Machine-learning estimates, not calculations

ML-estimated r2SCAN meta-GGA gives Pt_i migration in tetragonal tin monoxide (charge state +1) a migration barrier of 0.8 eV.
ML-estimated r2SCAN meta-GGA gives Ni_i migration in 4H-silicon carbide (charge state +1) a migration barrier of 1.69 eV.
ML-predicted r2SCAN meta-GGA gives As migration by the interstitial mechanism in ZnO in P63mc (wurtzite, charge +1) a migration barrier of 0.94 eV.
ML-estimated r2SCAN meta-GGA gives Ru migration by the interstitial mechanism in InGaAs2 in P-4m2 (ordered zinc-blende, charge +2) a migration barrier of 0.86 eV.
estimated HSE06 hybrid DFT gives Y_i migration in wurtzite beryllium oxide (charge state +3) a migration barrier of 2.19 eV.
ML-HSE06 hybrid DFT gives V_Ga-mediated C_Ga diffusion in gallium antimonide (charge state 0) a migration barrier of 2.33 eV.
estimated r2SCAN meta-GGA gives Mn migration by the interstitial mechanism in MgO in Fm-3m (rock-salt, charge +1) a migration barrier of 0.39 eV.
ML-predicted r2SCAN meta-GGA gives Fe_i migration in monoclinic hafnia (charge state +3) a migration barrier of 3.34 eV.
estimated r2SCAN meta-GGA predicts that Re_i migration in ordered zinc-blende SiGe (charge state 0) has a migration barrier of 1.34 eV.
surrogate HSE06 hybrid DFT predicts that H_i migration in bixbyite indium(III) oxide (charge state +1) has a migration barrier of 1 eV.
ML-estimated r2SCAN meta-GGA predicts that V_N-mediated Mg_N diffusion in rock-salt zirconium nitride has a migration barrier of 3.97 eV.
ML-estimated r2SCAN meta-GGA predicts that Ti_i migration in gallium nitride (charge state +4) has a migration barrier of 1.72 eV.